{"compound": "cerium(III) phosphate (CePO4)", "space_group": "P2_1/c", "method": "ML-r²SCAN", "total IR intensity [km/mol]": 5195}
{"compound": "BaAu2GeS4", "space_group": "Pban", "method": "ML-r²SCAN", "total IR intensity [km/mol]": 1512}
{"compound": "IrTaTe", "space_group": "P2_13", "method": "ML-r²SCAN", "total IR intensity [km/mol]": 940}
{"compound": "RbBi(IO3)4", "space_group": "C2", "method": "ML-r²SCAN", "total IR intensity [km/mol]": 12868}
{"compound": "PbCaNiO3", "space_group": "C2/m", "method": "ML-r²SCAN", "total IR intensity [km/mol]": 4205}
{"compound": "hafnium nitride bromide (HfNBr)", "space_group": "R-3m", "method": "ML-r2SCAN+rVV10 and r2SCAN", "total IR intensity [km/mol]": 2322}
{"compound": "SrMn(CO3)F2", "space_group": "P6_3/m", "method": "ML-r2SCAN+U and HSE06", "total IR intensity [km/mol]": 4364}
{"compound": "MgHgS2", "space_group": "Pmn2_1", "method": "ML-r2SCAN+rVV10 and r2SCAN", "total IR intensity [km/mol]": 1444}
{"compound": "sodium triniobate (NaNb3O8)", "space_group": "Cmcm", "method": "ML-r²SCAN", "total IR intensity [km/mol]": 16171}
{"compound": "Nd3SbO3", "space_group": "C2/m", "method": "ML-r²SCAN", "total IR intensity [km/mol]": 7238}
{"compound": "Mg(HSeO4)2", "space_group": "P2_1/c", "method": "ML-r2SCAN+U and HSE06", "total IR intensity [km/mol]": 8869}
{"compound": "BaRuTeO6", "space_group": "P312", "method": "ML-r2SCAN and HSE06", "total IR intensity [km/mol]": 6053}
{"compound": "In2GeSe", "space_group": "I-42d", "method": "ML-r2SCAN+rVV10 and r2SCAN", "total IR intensity [km/mol]": 762}
{"compound": "Cu3Bi2(SeO3)6", "space_group": "P2_1/c", "method": "ML-r2SCAN and HSE06", "total IR intensity [km/mol]": 18032}
{"compound": "KScZn3P6", "space_group": "C2/m", "method": "ML-r²SCAN", "total IR intensity [km/mol]": 3109}
{"compound": "TlFeSn2F8", "space_group": "P-1", "method": "ML-r2SCAN+U and HSE06", "total IR intensity [km/mol]": 3813}
{"compound": "Ca16Al7Sb8CSe12", "space_group": "P-1", "method": "ML-r2SCAN+rVV10 and r2SCAN", "total IR intensity [km/mol]": 8421}
{"compound": "Tl2Te5", "space_group": "I4/m", "method": "ML-r2SCAN+rVV10 and r2SCAN", "total IR intensity [km/mol]": 1756}
{"compound": "RbV(LiPO3)2", "space_group": "P2_1", "method": "ML-r2SCAN+U and HSE06", "total IR intensity [km/mol]": 7241}
{"compound": "alumotantite (aluminium tantalate)", "method": "ML-r²SCAN", "total IR intensity [km/mol]": 8122}
{"compound": "CH3NH3F", "space_group": "Pna2_1", "method": "ML-r2SCAN+rVV10 and r2SCAN", "total IR intensity [km/mol]": 3596}
{"compound": "Li5FeF8", "space_group": "C2/m", "method": "ML-r²SCAN", "total IR intensity [km/mol]": 4019}
{"compound": "Li6Ge2O7", "space_group": "P2_1/c", "method": "ML-r2SCAN and HSE06", "total IR intensity [km/mol]": 7397}
{"compound": "SrPbGeO4", "space_group": "P2_12_12_1", "method": "ML-r²SCAN", "total IR intensity [km/mol]": 4549}